Surrogate-model predictions (not simulated directly).

crystal & space group & method & remark & result \\
\hline
LiTaSe$_{2}$ & P6$_{3}$/mmc & ML-r2SCAN & - & hole mass 0.64 m_e \\
P2$_{1}$3 FeSi(100) with a Fm-3m Rh(100) overlayer & - & ML-r²SCAN+rVV10 with HSE06 band edges & this method failed a lab check & electron barrier 0.82 eV \\